| crystal | symmetry | functional | plasmonic quality −ε1/ε2 at 633 nm |
|---|---|---|---|
| Cs35Au36 | Pmm2, no. 25 | ML-DFT (r2SCAN) | 0.00 |
| ScTa2N3 | P63/mcm | ML-DFT (r2SCAN) | 0.00 |
| La2Pd3Ga5 | P-3m1, no. 164 | ML-DFT (r2SCAN) | 0.38 |
| CaV2Al20 | Fd-3m, no. 227 | ML-DFT (r2SCAN) | 0.41 |
| Pr8Y8TeAu3 | P63/mmc | ML-DFT (r2SCAN) | 0.18 |
| Tl4GeS2 | Cmcm, no. 63 | ML-DFT (r2SCAN) | 0.02 |
| Y2Ni3B | P6_3/mmc, no. 194 | ML-DFT (r2SCAN) | 0.06 |
| LaEu2Ag3As2 | Pm-3m, no. 221 | ML-DFT (r2SCAN) | 0.00 |
| Y2Ru2Zn3 | C2/m, no. 12 | ML-DFT (r2SCAN) | 0.14 |
| Si2AsTe2 | R-3m | ML-r²SCAN+rVV10 | 0.04 |
| Ir4Ru3Ga | R-3m, no. 166 | ML-DFT (r2SCAN) | 0.34 |
| Ag2Mn4Ga | C2/m, no. 12 | ML-DFT (r2SCAN) | 0.18 |